Estimates, from a fitted model

Columns: ML-estimated heat of formation [eV/atom]; ML-estimated Debye temperature [K]; ML-estimated melting point [K]
hexagonal GaFe<sub>2</sub> (P6<sub>3</sub>/mmc, no. 194) = -0.13, 387, 1341
EuH<sub>2</sub>C<sub>2</sub>S<sub>6</sub> = -0.48, 209, 642
orthorhombic Li<sub>2</sub>Au (Cmcm, no. 63) = -0.40, 207, 909
Na6ScBr9 = -1.86, 186, 804
Tl(AgB)2 (I4/mmm) = 0.20, 223, 1018
SnWF6 = -2.47, 184, 627
NbCl<sub>4.97</sub>Br<sub>0.03</sub> = -1.37, 168, 469
cubic VGaRh<sub>2</sub> (Fm-3m, no. 225) = -0.54, 370, 1699